Properties predicted by machine learning for materials that may not exist (not first-principles results):

Calculations on (ZrO2)0.429(Al2O3)0.19(TiO2)0.381 glass with ML-r2SCAN with HSE06's shift (remark: a learned potential made the glass; this method failed a lab check) yield an estimated Tauc optical gap of 4.3 eV. With ML-r2SCAN with HSE06's shift, we obtain for (ZrO2)0.778(Al2O3)0.198(TiO2)0.024 glass (remark: a learned potential made the glass; this method failed a lab check) an estimated Tauc optical gap of 5.0 eV.